All values below are estimates from a machine-learned model of what the named method would give, not calculations or measurements. Some random noise has been added.

The ML-estimated hybrid DFT (HSE06) result for the pairing energy for neutral defects (positive = bound) of Fe incorporated on the Si sublattice adjacent to interstitial N in zincblende Si0.5Ge0.5 (F-43m, ordered alloy phase) is about 1.7 eV.
The table lists the ML-estimated hybrid DFT (HSE06) stepwise interstitial binding energy for the complex formed when the Zr_i defect joins the S4V complex in diamond-cubic Ge (remark: all defects neutral) as 2.7 eV.
Note on Na on Ge's site next to Ta on Ge's site in zinc-blende SiGe (F-43m, an ordered alloy): binding energy E_b (energy released on pairing) for neutral pair from neutral constituents with ML-estimated hybrid DFT (HSE06) is 2.0 eV.
For the binding energy for neutral pair from neutral constituents (energy released on pairing) for a pair made of the B interstitial and the S interstitial in diamond-cubic Ge, the ML-estimated hybrid DFT (HSE06) value is 1.4 eV.
The entry for a single Cu interstitial held at a cluster of two S substituted next to a vacancy in diamond cubic Si (Fd-3m) records the ML-estimated hybrid DFT (HSE06) sequential binding energy (energy with which the preformed neutral cluster holds one further neutral interstitial) as 2.8 eV.
If ML-estimated hybrid DFT (HSE06) is used for Zn at an interstitial site attached to a complex of one vacancy and two Ga on adjoining lattice sites in diamond-cubic Ge, the resulting trap binding energy (last interstitial only, all species neutral, positive if trapped) is 3.6 eV.
ML-estimated hybrid DFT (HSE06) vacancy-dopant cluster binding energy (amount by which the neutral cluster lies below all its isolated neutral parts) for a single Ge3AlV defect in Si (silicon): 3.3 eV.
For the pairing energy for neutral pair from neutral constituents (positive means attraction) of Al on Ge's site next to interstitial C in zinc-blende SiGe (F-43m, an ordered alloy), ML-estimated hybrid DFT (HSE06) yields about 1.29 eV.
The ML-estimated hybrid DFT (HSE06) value of the binding energy (positive if they attract) (between neutral defects) for a defect pair of vanadium at an interstitial site and chlorine at an interstitial site in silicon is about 0.0 eV.
As for interstitial Cu added to a vacancy whose nearest neighbours include two As in diamond cubic Si (Fd-3m), the attachment energy (one extra neutral interstitial joining a neutral cluster, positive if bound) with ML-estimated hybrid DFT (HSE06) comes out at about 3.4 eV.
ML-estimated hybrid DFT (HSE06) pair binding energy (neutral pair from neutral constituents, positive if bound) for interstitial C next to interstitial Li in diamond-cubic Ge (Fd-3m): 0.9 eV.
According to ML-estimated hybrid DFT (HSE06), the binding energy of the complex (energy released on pairing) for neutral pair from neutral constituents for a substitutional Co impurity at the Si site neighboring a substitutional In impurity at the Ge site (Co_Si–In_Ge) in zinc-blende SiGe (F-43m, #216, ordered arrangement of the alloy atoms) equals 0.62 eV.
Result for Hf on Ge's site next to S on Ge's site in diamond-cubic Ge (Fd-3m), ML-estimated hybrid DFT (HSE06) level, binding energy (positive if they attract) (between neutral defects): about 2.30 eV.
Estimated full dissociation energy (cost of separating the cluster into a vacancy and individual dopants, all neutral) for a dopant-vacancy complex of composition SeAl3V in diamond-cubic Ge (Fd-3m) (ML-estimated hybrid DFT (HSE06)): 3.6 eV.
Q: What is the ML-estimated hybrid DFT (HSE06) binding energy Eb (neutral pair from neutral constituents, > 0 is attractive) for Zn on the Si site neighboring Cd on the Si site in zinc-blende SiGe (ordered alloy)? A: about 1.2 eV.
